Q: What does ML-HSE06 + spin-orbit coupling give for the interface of AlxGa1−xP (x = 0.6875) with InxAl1−xP (x = 0.125), strained to GaAs0.875Sb0.125 (001)?
A: The predicted band gap E_g of Al0.6875Ga0.3125P is 1.70 eV.

Task: estimate the ML-HSE06 + spin-orbit coupling result for GaAs0.8125P0.1875/AlAs0.125P0.875 on AlP0.375Sb0.625(110).
Answer: predicted band gap E_g of GaAs0.8125P0.1875 0.522 eV